Surrogate-model predictions

Task: estimate the surrogate r2SCAN+rVV10 result for cubic Co2MnSn(110) with a cubic Pt(111) overlayer.
Answer: W_sep 4.24 J/m2